Rough figures, taken from calculations and perturbed at random.

For S on O's site next to Sn on Hf's site in monoclinic HfO2 (P21/c) (remark: a level of S_O–Sn_Hf may be missing), the approximate r2SCAN meta-GGA transition level (0/2-) above Ev is about 4.35 eV.
The approximate HSE06 hybrid DFT value of the association energy for neutral defects (positive if bound) for Mg on Zn's site next to interstitial Zn in wurtzite ZnO (P63mc) (remark: Mg_Zn–Zn_i(+2) has rearranged away from the named sites) is 0.24 eV.
Turning to the O_i-Hf_Si associate in α-quartz SiO2 (#154), the approximate PBE0 acceptor ionization energy (0/1-) amounts to about 4.35 eV.
With approximate r²SCAN+rVV10 with HSE06 band edges, the electron barrier height for monoclinic Nb2O5(100) covered by monoclinic MoO2(10-1) (remark: this method failed a lab check: a barrier's change between two metals on one substrate) is about 0.90 eV.
Q: What is the approximate HSE06 hybrid DFT Em along [0 1 0] for Ge migration by the interstitial mechanism in InGaZnO4 (P2/m, ordered crystalline, charge +4) (remark: In r2SCAN a form with the displaced host atom further from the guest, or the host further rearranged, lies up to 0.9 eV below the lowest compact form)? A: about 1.1 eV.
Applied to orthorhombic Bi2SiO5(100) deposited on cubic GaAs(110), approximate r²SCAN+rVV10 with HSE06 band edges gives the conduction band offset (film relative to the substrate) as about 0.49 eV.
We consider the NbRh/InAlP2(001) contact (remark: this method failed its lab check), for which the approximate r²SCAN with HSE06 band edges electron barrier height is about 0.99 eV.
